Approximate values from a learned model for possibly hypothetical materials.

Ge₂Se₅ in I4₁cd, #110 was studied in ML-r²SCAN+rVV10, where its electron band mass equals 0.8 m₀.

Within ML-HSE06 + SOC, the In₀.₄₃₇₅Ga₀.₅₆₂₅As₀.₁₂₅P₀.₈₇₅–Ge heterointerface on AlP(001) (remark: this method failed a lab check) is found to have a valence band lineup (In₀.₄₃₇₅Ga₀.₅₆₂₅As₀.₁₂₅P₀.₈₇₅ measured from Ge) of -1.0 eV.

Within ML-DFT (r2SCAN), MoP on GaSb(100) is found to have an interfacial energy per unit area (γ_int) of 1.3 J m⁻².

InScBa₃Sb₄ in Cc, #9 was studied in ML-r²SCAN+rVV10, where its αV/3 at 300 K equals 12 ×10⁻⁶ K⁻¹.

SrSi₂(111) [Fm3̄m] covered by W(100) [Im3̄m] was studied in ML-r²SCAN+rVV10 (remark: this method failed a lab check), where its W_sep equals 3.8 J m⁻².

A Mg substitutional on Al (MgAl) in Al₂CaBa₂P₄ in C2/m, #12 (in the growth that favours it most) was studied in ML-r²SCAN+rVV10 with HSE06 band edges (remark: further charges may be stable), where its formation energy with the Fermi level at midgap equals 0.3 eV.

Within ML-r²SCAN+rVV10, WCrTi₃N₅ in I4₁/amd, #141 is found to have a modulus of rigidity (G) of 190 GPa.

Within ML-r²SCAN+rVV10 with HSE06 band edges, Fm-3m TiC(100) on Im-3 IrSb3(110) (remark: this method failed a lab check) is found to have an electron Schottky barrier of 0.6 eV.

Within ML-hybrid DFT (HSE06), KCs2Ga3Se6 in C2/m is found to have an estimated Eg of 2.9 eV.

Sb on Ge's site in Cd2GeSiP4 in I-4 (in the growth that favours it most) was studied in ML-r²SCAN with HSE06 band edges (remark: further charges may be stable), where its formation energy with the Fermi level at midgap equals 1.2 eV.

MgAl3Si4 in Im-3m was studied in ML-DFT (r2SCAN), where its estimated Eg equals 0.0 eV.

orthorhombic Rb₂ZnCl₄(001) covered by monoclinic TaSb₂(101̄) was studied in ML-r²SCAN+rVV10 (remark: this method failed a lab check), where its W_sep equals 0.2 J m⁻².